RaCd3Cl8 in Pm-3m by ML-r²SCAN+rVV10 shifted to the HSE06 gap => predicted onset above band gap 0.511 eV
cubic CsBH$_4$ in F-43m, #216 by ML-r²SCAN shifted to the HSE06 gap => predicted onset above band gap 0.105 eV
hexagonal Li$_2$Bi$_2$Al$_2$Te$_3$Cl$_8$ in P-62c, #190 by ML-r²SCAN+rVV10 shifted to the HSE06 gap => predicted onset above band gap 0.306 eV
orthorhombic rubidium cadmium tin fluoride (RbCdSnF$_7$) in Cmcm, #63 by ML-r²SCAN shifted to the HSE06 gap => predicted onset above band gap 0.654 eV
cubic vanadium osmium antimonide (VOsSb) in F-43m, #216 by ML-r²SCAN shifted to the HSE06 gap => predicted onset above band gap 0.846 eV
monoclinic VTl$_2$Cl$_2$F$_2$ in C2/m, #12 by ML-r²SCAN+rVV10 shifted to the HSE06 gap => predicted onset above band gap 0.399 eV
CdHfCl6 in P-31c by ML-r²SCAN+rVV10 shifted to the HSE06 gap => predicted onset above band gap 0.079 eV
monoclinic AcMnTeO$_6$ in Cc, #9 by ML-r²SCAN+U shifted to the HSE06 gap => predicted onset above band gap 0.104 eV
CuLu2O4 in I41/amd by ML-r²SCAN shifted to the HSE06 gap => predicted onset above band gap 0.165 eV
monoclinic Sr$_2$TiGeO$_6$ in C2/m, #12 by ML-r²SCAN shifted to the HSE06 gap => predicted onset above band gap 0.268 eV
tetragonal cesium sodium sulfide (CsNaS) in P4/nmm, #129 by ML-r²SCAN+rVV10 shifted to the HSE06 gap => predicted onset above band gap 0.130 eV
KRbSb2I8 in C2/m, No. 12 by ML-r²SCAN+rVV10 shifted to the HSE06 gap => predicted onset above band gap 0.154 eV
monoclinic RbCO$_2$F in P2$_1$/m, #11 by ML-r²SCAN shifted to the HSE06 gap => predicted onset above band gap 1.018 eV
hexagonal Rb$_5$NaBi$_2$ intermetallic in P-6m2, #187 by ML-r²SCAN+rVV10 shifted to the HSE06 gap => predicted onset above band gap 0.335 eV
hexagonal cesium holmium fluoride (Cs$_3$Ho$_2$F$_9$) in P6$_1$22, #178 by ML-r²SCAN+rVV10 shifted to the HSE06 gap (remark: 4f levels left out) => predicted onset above band gap 0.238 eV
monoclinic rubidium magnesium manganese oxide (Rb$_2$MgMnO$_4$) in P2/m, #10 by ML-r²SCAN+U shifted to the HSE06 gap => predicted onset above band gap 0.342 eV